ML-r²SCAN predicts that Li2MgPdF6 (C2/m) has a dE_g/dP of 1 meV/GPa. ML-r²SCAN+U gives CoSbS$_{4}$ (Cmmm) a dE_g/dP of -102 meV/GPa. ML-r²SCAN predicts that BaCuSiO$_{4}$ (P2$_{1}$2$_{1}$2$_{1}$) has a dE_g/dP of 3 meV/GPa. ML-r²SCAN predicts that Ba$_{6}$AcCu$_{6}$BiO$_{12}$ (R3) has a dE_g/dP of 27 meV/GPa. ML-r²SCAN+U predicts that Fe$_{2}$(OH)$_{3}$Br (P2$_{1}$/m) has a dE_g/dP of 37 meV/GPa. ML-r²SCAN gives Au$_{2}$InAlTe$_{4}$ (R3c) a dE_g/dP of 48 meV/GPa. ML-r²SCAN predicts that AuSbSO$_{2}$F$_{6}$ (P2$_{1}$/c) has a dE_g/dP of -60 meV/GPa. ML-r²SCAN gives sodium scandium tetrafluoride (I4$_{1}$/a) a dE_g/dP of 34 meV/GPa. ML-r²SCAN predicts that YGaO3 (Pnma) has a dE_g/dP of 63 meV/GPa. ML-r²SCAN predicts that Ba$_{2}$LiLu$_{2}$AgS$_{6}$ (C2/m) has a dE_g/dP of -53 meV/GPa. ML-r²SCAN+rVV10 predicts that Ca$_{2}$(HF$_{2}$)(SbF$_{6}$)F$_{2}$ (P$\bar{1}$) has a dE_g/dP of 24 meV/GPa. ML-r²SCAN+rVV10 predicts that In$_{2}$SiTe (I$\bar{4}$2d) has a dE_g/dP of 117 meV/GPa. ML-r²SCAN gives Gd4V2O11 (P-1) a dE_g/dP of -22 meV/GPa. ML-r²SCAN+U predicts that MgAl2NiO6 (P1) has a dE_g/dP of 10 meV/GPa. ML-r²SCAN gives Y$_{3}$Ge$_{6}$N$_{11}$ (P4bm) a dE_g/dP of 29 meV/GPa. ML-r²SCAN+rVV10 gives Li$_{2}$MgSnS$_{4}$ (Pmn2$_{1}$) a dE_g/dP of 55 meV/GPa. ML-r²SCAN gives Sr$_{2}$Y$_{3}$Si$_{2}$O$_{8}$F$_{5}$ (Pba2) a dE_g/dP of 45 meV/GPa. ML-r²SCAN+U gives LiTi4O8 (P-1) a dE_g/dP of -27 meV/GPa. ML-r²SCAN+rVV10 gives SrAl4Se7 (Pc) a dE_g/dP of -3 meV/GPa. ML-r²SCAN predicts that HgP4 (P21/c) has a dE_g/dP of -73 meV/GPa. ML-r²SCAN+rVV10 predicts that Ra$_{4}$H$_{6}$N$_{6}$O$_{3}$ (C2/c) has a dE_g/dP of 46 meV/GPa. ML-r²SCAN gives YCrCdInO$_{7}$ (C2/c) a dE_g/dP of -10 meV/GPa. ML-r²SCAN gives Gd2In4O9 (Cmc21) a dE_g/dP of 15 meV/GPa. ML-r²SCAN+U gives Hg$_{2}$GeO$_{4}$ (Pnma) a dE_g/dP of -5 meV/GPa.